Please note that all values here are machine-learned estimates of the indicated method's results, not actual calculations or measurements. Some random noise has been added.

In surrogate DFT-r2SCAN, the segregation energy per atom (most stable interface position minus a position inside the semiconductor) associated with the NiSb/Si (100) interface with substitutional Te on the Si site (remark: an idealized interface) is -2.0 eV.
Using surrogate DFT-r2SCAN, we find that the segregation energy for the C-on-Si substitution where a-Ga₀.₇La₀.₃O₁.₅ meets Si (100) (remark: an idealized interface; a learned potential made the glass) is -0.6 eV.
The surrogate r2SCAN+rVV10 prediction for the work of separation (relaxed, with the impurity staying on whichever surface gives the lower energy) of Ir (001) bonded to CaF₂ (111) with F impurities at 7.9e14 cm⁻² in between (remark: this method failed a lab check: a work of adhesion's change between two substrates) is 0.7 J m-2.
Here the relaxed work of separation (cost per unit area of detaching the film, with the impurity on the more favourable face) for Ta (110) deposited over 13.9 atoms/nm² of Ti on SrF₂ (111) (remark: this method failed a lab check: a work of adhesion's change between two substrates) is given by surrogate r2SCAN+rVV10 as 1.0 J m-2.
Modelling interstitial Co next to interstitial Li in BN (F-43m) with surrogate DFT-HSE06, one finds that the E$_{bind}$ (neutral defects, positive means attraction) is 1.8 eV.
Surrogate DFT-r2SCAN predicts the dopant segregation energy for Mg on the Si sublattice at the plane of contact between Zr₅Pb₃ and Si (100) (remark: an idealized interface) to be about -2.5 eV.
Using surrogate DFT-HSE06, we find that the association energy (neutral defects, > 0 is attractive) for a complex of Ge-site Mg and Zn at an interstitial site in zinc-blende Si0.5Ge0.5 (an ordered alloy) is about 2.5 eV.
Next is a single Sb2MgV defect in diamond-cubic Ge (Fd-3m) (remark: all defects neutral), where surrogate DFT-HSE06 puts the total binding energy at about 5.2 eV.
Note that the surrogate DFT-r2SCAN segregation energy per dopant atom for Bi at a site normally held by Si in the interfacial region of SrSi/SiGe (110) (remark: an idealized interface) is -2.0 eV.
The complex binding energy (neutral pair from neutral constituents, positive if bound) for Cr on Si's site next to Hf on Si's site in zinc-blende SiGe (F-43m, an ordered alloy), according to surrogate DFT-HSE06, is 0.5 eV.
The pairing energy (neutral defects, positive = bound) that surrogate DFT-HSE06 assigns to vanadium replacing Si complexed with Cu replacing Ge in zinc-blende SiGe (an ordered alloy) is about 1.9 eV.
For a system consisting of the Ir (001)-on-Bi₂O₃ (010) interface carrying 9.9e14 atoms/cm² of F (remark: not checked against measurements), the surrogate DFT-r2SCAN work of separation is 0.72 J m-2.
